Rough figures, taken from calculations and perturbed at random

rutile SnO2, Ga_Sn-N_O pair / approximate HSE06 / stabilization energy of the pair in Ga_Sn(-1) + N_O(0) → Ga_Sn–N_O(-1): 0.05 eV
YOF (space group R-3m), vanadium migration by the interstitial mechanism, rhombohedral, charge +2, unpaired electrons: 3 / approximate HSE06 (remark: r2SCAN's barrier changed by +0.32 eV from the smaller supercell to the larger, so it may not be converged in the cell's size; In r2SCAN the search met a form with two or more host atoms on other elements' sites, 3.3 eV under the path's top) / migration barrier (in all three dimensions): 3.31 eV